These calculated values have been blurred a little, so none is exact

HfZrO4 [Pc], C-on-O substitution and a single Y atom replacing Zr on neighbouring sites, an ordered alloy / approximate HSE06 / complex binding energy, C_O(0) + Y_Zr(-1) → C_O–Y_Zr(-1): -0.16 eV
monoclinic HfO2, nearest-neighbor pair of calcium on the hafnium site and substitutional carbon on the oxygen sublattice / approximate HSE06 / energy of the -1/-3 transition above the valence band top: 3.75 eV
alpha-Al2O3 [R-3c], C on the O sublattice with one Si atom in place of a host Al atom as its nearest neighbour / approximate HSE06 / +1/0 level relative to the VBM: 2.85 eV
baddeleyite (ZrO2), 1NN complex of one H atom in an interstitial position with Sr at a site normally held by Zr / approximate HSE06 / binding energy at E_F = mid-gap: 0.74 eV
cubic diamond (C), nearest-neighbor pair of tin in place of one carbon atom and a N_C substitution / approximate HSE06 / E(+1/0) − E_VBM: 3.46 eV
4H-SiC, nearest-neighbor pair of P replacing a C atom and substitutional B on the C sublattice / approximate HSE06 / energy lowering upon pairing, B_C(0) + P_C(+1) → B_C–P_C(+1): 0.53 eV
zircon, ZrSiO4, diffusing H interstitials [+1] / approximate r2SCAN / migration barrier (along [0 0 1]): 0.81 eV
wurtzite GaN [P63mc], C on N's site next to Li on Ga's site / approximate HSE06 (remark: C_N–Li_Ga can rearrange into a lower defect) / thermodynamic +1/-2 level above the valence band: 1.36 eV
β-Si3N4 [P63/m], Al_Si-C_Si complex / approximate HSE06 / binding energy of the complex formed via Al_Si(-1) + C_Si(-2) → Al_Si–C_Si(-3): -1 eV
MgO [Fm-3m], interstitial Co diffusion, rock-salt, charge 0, unpaired electrons: 1 / approximate HSE06 / energy barrier for diffusion (excluding formation) (in all three dimensions): 0.2 eV
c-Si, N_Si-Zn_Si complex / approximate HSE06 / association energy for N_Si(+1) + Zn_Si(-1) → N_Si–Zn_Si(0): 1.59 eV
cuprite Cu2O, vacancy of Cu next to a vacancy of Cu / approximate HSE06 (remark: the host may rearrange around v_Cu(0)) / charge-neutral pair binding energy: -0.36 eV
zinc-blende ZnS, N(i) carrying total charge +1, unpaired electrons: 2 / approximate HSE06 (remark: If the spin changes on the way, to 0 unpaired electrons, the barrier in r2SCAN could be as low as 1.32 eV; If the spin changes on the way, to 0 unpaired electrons, the barrier in HSE06 could be as low as 1.35 eV; In r2SCAN, in the smaller cell, this record's own spin lies at only 1.59 eV at the highest saddle of the path with 0 unpaired electrons) / migration barrier (in all three dimensions): 2.07 eV
α-quartz SiO2, first-neighbour pair formed by Hf on the Si sublattice and C on the O sublattice / approximate HSE06 (remark: C_O–Hf_Si(+3) has rearranged away from the named sites; C_O–Hf_Si(+3) may not be converged; the host may rearrange around C_O–Hf_Si(+3)) / binding energy (positive if they attract) (C_O(+2) + Hf_Si(0) + h⁺ → C_O–Hf_Si(+3)): 1.48 eV
tetragonal SrTiO3 [I4/mcm], Mg_Ti-H_i pair / approximate HSE06 (remark: sensitive to the host's soft mode; the perfect host can distort, which the reference lacks) / equilibrium binding energy at the conduction band's bottom: 0.11 eV
wurtzite ZnO, +3 state of Mo on interstitial sites, unpaired electrons: 3 / approximate r2SCAN (remark: In r2SCAN a form with the displaced host atom further from the guest, or the host further rearranged, lies up to 0.2 eV below the lowest compact form) / migration barrier (within the (0 0 1) plane): 1.25 eV
ZB GaAs, Be substituting for Ga adjacent to B occupying one Ga site / approximate HSE06 / binding energy in the neutral charge state: -0.49 eV
InGaZnO4 [P2/m], Hf at a site normally held by In in the first coordination shell of a single Al atom replacing Zn, an ordered alloy / approximate HSE06 / defect-pair binding energy for Al_Zn(+1) + Hf_In(+1) → Al_Zn–Hf_In(+2): -0.32 eV
CaF2 [Fm-3m], F interstitial and one F atom in an interstitial position on neighbouring sites / approximate HSE06 (remark: the host may rearrange around F_i(+1)) / binding energy of the +1 complex: 0.16 eV
orthorhombic Si2N2O, B on Si's site next to a vacancy of O / approximate HSE06 / transition level below conduction band (0/-1): 2.58 eV
h-BN, N substituting for B beside Mg substituting for B / approximate HSE06 / binding energy associated with Mg_B(-1) + N_B(+1) → Mg_B–N_B(0): 1.84 eV
wurtzite BeO, fluorine atom occupying an oxygen site next to fluorine on the oxygen site / approximate HSE06 / binding energy (positive if they attract) (between neutral defects): 2.36 eV
fluorite-type CoSi2, vacancy-mediated Ti_Co (V_Co partner) / approximate r2SCAN / energy barrier for diffusion (excluding formation) (in all three dimensions): 3.17 eV